A fitted model's guesses for known or invented materials (not simulated directly).

Calculations on glassy 62Al$_{2}$O$_{3}$·34.7MgO·3.3Y$_{2}$O$_{3}$ with ML-r²SCAN+rVV10 (remark: a learned potential made the glass) yield a density of 3.18 g cm⁻³. With ML-r²SCAN+rVV10, we obtain for glassy Ge$_{24}$Si$_{40}$Se$_{36}$ (remark: a learned potential made the glass) a density of 3.82 g cm⁻³. With ML-r²SCAN+rVV10, we obtain for glassy Si$_{0.7}$Zr$_{0.13}$Ca$_{0.12}$Y$_{0.05}$O$_{1.419}$N$_{0.291}$ (remark: a learned potential made the glass) a density of 3.09 g cm⁻³. Calculations on glassy 31.6Ta$_{2}$O$_{5}$·49.6SrO·18.8P$_{2}$O$_{5}$ with ML-r²SCAN+rVV10 (remark: a learned potential made the glass) yield a density of 5.57 g cm⁻³. With ML-r²SCAN+rVV10, we obtain for glassy 53.1HfO$_{2}$·15.4Ta$_{2}$O$_{5}$·23.5ZrO$_{2}$·8Nb$_{2}$O$_{5}$ (remark: a learned potential made the glass) a density of 7.61 g cm⁻³. With ML-r²SCAN+rVV10, we obtain for glassy 55.1B$_{2}$O$_{3}$·30.5PbO·14.4Al$_{2}$O$_{3}$ (remark: a learned potential made the glass) a density of 3.80 g cm⁻³. Calculations on glassy Hf$_{0.81}$Lu$_{0.19}$O$_{0.972}$N$_{0.622}$ with ML-r²SCAN+rVV10 (remark: a learned potential made the glass) yield a density of 9.93 g cm⁻³. Calculations on glassy Si$_{0.79}$Al$_{0.21}$O$_{0.375}$N$_{1.013}$ with ML-r²SCAN+rVV10 (remark: a learned potential made the glass) yield a density of 2.97 g cm⁻³. Calculations on glassy 78SnO$_{2}$·22MgO with ML-r²SCAN+rVV10 (remark: a learned potential made the glass) yield a density of 6.06 g cm⁻³. With ML-r2SCAN, we obtain for melt-quenched amorphous Zr$_{38}$Ni$_{27}$B$_{12}$P$_{23}$ (remark: a learned potential made the glass) a density of 6.46 g cm⁻³. Calculations on glassy 44.3In$_{2}$O$_{3}$·47.3SnO$_{2}$·8.4Al$_{2}$O$_{3}$ with ML-r²SCAN+rVV10 (remark: a learned potential made the glass) yield a density of 6.48 g cm⁻³. With ML-r²SCAN+rVV10, we obtain for amorphous S54W41Zn5 oxide (remark: a learned potential made the glass) a density of 4.20 g cm⁻³.